A machine-learned model estimated all of the following values to approximate the stated functional; they are not calculations or measurements. Some random noise has been added.

Estimated pair binding energy (energy of the isolated neutral defects minus that of the neutral pair) for substitutional Cu on the Zr site adjacent to P on the O sublattice in HfZrO4 (Pc) (estimated HSE06): about 3.87 eV.
Property: pair stabilization energy (energy saved by combining two neutral defects into a neutral complex); system: zinc-blende ZnSe with Mn occupying one Zn site sitting right next to the H_i defect; estimated HSE06 value: 1.7 eV.
In this work, the neutral binding energy (referenced to the two isolated neutral defects, positive if pairing is favoured) for an interstitial N atom next to the Sc interstitial in bulk 2H-WSe2 at the estimated HSE06 level is 1.7 eV.
This section concerns orthorhombic Si2N2O with the Cr_i defect sitting right next to Ni substituting for N, whose pair dissociation energy (energy needed to split the neutral pair into isolated neutral defects) in estimated HSE06 is 3.7 eV.
Property: binding energy (drop in energy from two distant neutral defects to one neutral pair); system: the nearest-neighbour configuration of an extra B atom between lattice sites and H at a site normally held by N in cubic BN; estimated HSE06 value: 5.6 eV.
We report the estimated HSE06 pair binding energy for a pair of adjacent defects in rhombohedral LaAlO3 comprising S at an interstitial site and a single Nb interstitial (remark: all defects neutral) as 5.6 eV.
Going by estimated HSE06, the defect-pair binding energy (all species neutral, positive for attraction) for a pair of adjacent defects in rutile TiO2 comprising Ag occupying one Ti site and an extra Ti atom between lattice sites should be 5.44 eV.
The estimated HSE06 binding energy (energy released when two neutral defects form a neutral pair) for the 1NN complex of W at a site normally held by Ga with interstitial W in wurtzite GaN is 0.9 eV.
Result for C at a site normally held by N in the first coordination shell of interstitial W in cubic BN, estimated HSE06 level, neutral binding energy (referenced to the two isolated neutral defects, positive if pairing is favoured): 4.8 eV.
Estimated HSE06 | the nearest-neighbour pair of the P-on-O substitution and substitutional Nb on the La site in hexagonal La2O3 | pair binding strength (energy by which the neutral pair lies below its separate neutral constituents) | 3.51 eV
Next is a defect pair in InGaZnO4 with substitutional Fe on the Ga site next to one Re atom in place of a host In atom (remark: all defects neutral), where estimated HSE06 puts the binding energy at 0.4 eV.
Next is Co occupying one Al site paired with interstitial Hf at nearest-neighbour distance in θ-Al2O3, where estimated HSE06 puts the defect-pair binding energy (all species neutral, positive for attraction) at 5.5 eV.
With estimated HSE06, the pair dissociation energy (energy needed to split the neutral pair into isolated neutral defects) for one Cu atom in an interstitial position in the first coordination shell of Bi at a site normally held by O in SnO2 is 0.7 eV.
The estimated HSE06 prediction for the defect binding energy (pair and separate parts all uncharged, positive means bound) of a complex of Fe at an interstitial site and an interstitial Fe atom at nearest-neighbour separation in HfO2 (P21/c) is 0.8 eV.
Modelling the Ru-on-Ga substitution as a nearest neighbour of As substituting for Sb in GaSb (F-43m) with estimated HSE06, one finds that the defect-pair binding energy (all species neutral, positive for attraction) is 0.5 eV.
